Machine-learning estimates for possibly hypothetical materials.

We ran ML-r2SCAN+U on MgV₂CdFe₄O₁₂ (space group Pma2, no. 28) and found that its mean field temperature is 466 K.
When Gd₄CO₃ (space group I4₁md, no. 109) is calculated with ML-r²SCAN, the lowest plasmon is 10.8 eV.
When Ra₄OBr₆ (space group P4₂/nmc, no. 137) is calculated with ML-r²SCAN, the estimated least direct gap is 4.27 eV.
When KEr2Cu3Se5 (space group Cmcm) is calculated with ML-r²SCAN, the elastic constant (C11) is 106 GPa.